| formula | symmetry | case | method | remark | result |
|---|---|---|---|---|---|
| W | Pm-3n | dilute Fe solute | ML-DFT-r2SCAN | - | heat of solution ΔH_sol from the pure element 0.68 eV |
| MoS2 monolayer supported on NbSe2 | - | - | ML-r2SCAN+rVV10 | - | W_ad (unrelaxed) 0.30 J/m² |
| InxGa1−xAs (x = 0.5)/In0.625Al0.25Ga0.125P heterojunction, coherently strained to (001)-oriented GaAs | - | - | ML-HSE06 with spin–orbit coupling | this method failed a lab check | valence-band edge of the first layer above that of the second layer 0.74 eV |
| Ir3Pt2Sb6W | P2/m, monoclinic | - | ML-DFT-r2SCAN | - | estimated band gap 0.00 eV |
| ScIr on a CdSe(000-1) substrate | - | - | ML-DFT-r2SCAN | - | interfacial energy -0.01 J/m² |
| CuZn(110) coating on Sc2O3(110) | - | - | ML-r2SCAN+rVV10 with HSE06 band edges | - | Φ_Bn 2.29 eV |
| FeGe4N(111) | Cmmm, orthorhombic | - | ML-RPBE | - | ΔE_OOH* (RPBE) 3.20 eV |
| SrxPb1−xTiO3 (x = 0.5)/KxNa1−xSbO3 (x = 0.5) heterojunction, coherently strained to (001)-oriented SrTiO3 | - | - | an ML model of a dielectric-dependent hybrid with spin–orbit coupling | this method failed a lab check | conduction-band edge of the second layer above that of the first layer -1.84 eV |
| GaP(100) (F-43m) with a ZnSnF6(11-20) (R-3) overlayer | - | - | ML-r2SCAN+rVV10 with HSE06 band edges | - | valence-band edge of the film above that of the substrate -5.10 eV |
| C12H8O14Sr2 | P-4b2, tetragonal | - | ML-r2SCAN+rVV10 | - | effective mass (holes) 6.2 mₑ |
| amorphous Hf58Zr24Ti12Al6 oxide | - | - | ML-r2SCAN+rVV10 | a learned potential made the glass | E_form -3.64 eV atom⁻¹ |
| amorphous Ir oxynitride with 49% N | - | - | ML-r2SCAN with HSE06's shift | a learned potential made the glass; this method failed a lab check | estimated Tauc band gap 2.71 eV |